ML-DFT (r2SCAN) gives Pd4AgAu3 [I4/mmm] an estimated band-gap energy of 0.0 eV.

an ML model of a dielectric-dependent hybrid + spin-orbit coupling gives the LaScO<sub>3</sub>–KTaO<sub>3</sub> heterointerface, strained to PrScO<sub>3</sub> (001) (remark: this method failed a lab check) a VBO (LaScO<sub>3</sub> − KTaO<sub>3</sub>) of 0.0 eV.

ML-DFT-PBEsol predicts that NiRu [I4/mmm] has a room-temperature resistivity of 11 μΩ-cm.

ML-HSE06 on a learned potential's paths predicts that magnesium diffusion via vacancies in GeMg<sub>6</sub>O<sub>8</sub> [#225] (ion charge: 2, path: the easiest) has a migration barrier of 0.8 eV.

ML-DFT (r2SCAN) gives InN<sub>3</sub>Sc<sub>2</sub> [#36] an estimated band-gap energy of 2.2 eV.

ML-r²SCAN+rVV10 predicts that Al<sub>11</sub>Fe<sub>2</sub>La<sub>2</sub>Rh<sub>6</sub>Y<sub>4</sub> [#36] has a shear elastic modulus of 50 GPa.

ML-r²SCAN+rVV10 predicts that Cu<sub>3</sub>Au (111) in contact with Mo<sub>2</sub>N (100) (remark: this method failed a lab check) has a W<sub>sep</sub> of 2.9 J/m2.

ML-r²SCAN with HSE06 band edges predicts that Mg2Er on 4H-SiC(0001) (remark: this method failed a lab check; 4f levels left out) has a barrier height Φ<sub>Bn</sub> of 1.2 eV.